* Fm-3m CeO2(110) on F-43m InP(100), fit 2: ML-r2SCAN+rVV10 with HSE06 band edges barrier height for holes going from CeO₂ to InP -2.34 eV